Machine-learning estimates, not calculations

α-quartz germanium dioxide, Mn_i migration, q=0 by ML-estimated r2SCAN meta-GGA -> migration barrier 0.38 eV
monoclinic hafnium oxide (space group P21/c), substitutional Ag impurity at the Hf site neighboring the Hf vacancy (AgHf–VHf) by ML-HSE06 hybrid DFT -> pair binding energy (positive means attraction) for Fermi level at the conduction band minimum -1.51 eV
Sc2O3 (space group Ia-3), Mn migration by the interstitial mechanism, bixbyite, charge 0 by ML-estimated r2SCAN meta-GGA -> migration barrier 0.91 eV
wurtzite gallium nitride (space group P63mc), substitutional Hf impurity at the Ga site neighboring K in an interstitial position (Hf_Ga–K_i) by ML-predicted HSE06 hybrid DFT -> pair binding energy (positive means attraction) for (Hf_Ga–K_i)[2+] formed from Hf_Ga[1+] + K_i[1+] -0.35 eV